Surrogate-model predictions

ML-hybrid DFT (HSE06) run on ZB indium monophosphide, pair made of As substituting for In and an interstitial Mn atom (remark: shallow levels aren't counted) finished: (+1/0) charge transition level above the VBM = 1.15 eV
estimated hybrid DFT (HSE06) run on diamond cubic Si (Fd-3m), interstitial Na next to interstitial Si finished: complex binding energy ((Naᵢ–Siᵢ)⁺³ formed from Naᵢ⁺¹ + Siᵢ⁺², positive if bound) = -0.43 eV
ML-hybrid DFT (HSE06) run on cubic zinc monoselenide, pair made of Si substituting for Zn and a Zn vacancy defect finished: complex binding energy ((Si_Zn–Vac_Zn)⁺² formed from Si_Zn⁺² + Vac_Zn⁰, positive if bound) = 0.54 eV
surrogate hybrid DFT (HSE06) run on hexagonal lanthanum sesquioxide (P3̄m1), pair made of Sn substituting for La and an O vacancy defect (remark: shallow levels aren't counted) finished: (+3/+1) charge transition level below the CBM = 2.03 eV